Approximate values from a learned model for possibly hypothetical materials.

We ran ML-r2SCAN+rVV10 on single-layer zirconium disulfide supported on titanium carbide (100) and found that its unrelaxed W_sep is 0.63 J/m^2.
We ran ML-r2SCAN+rVV10 on amorphous 86.4SnO2–6.8Ga2O3–6.8In2O3 (mol%) (remark: a learned potential made the glass) and found that its density ρ is 6.51 g/cm3.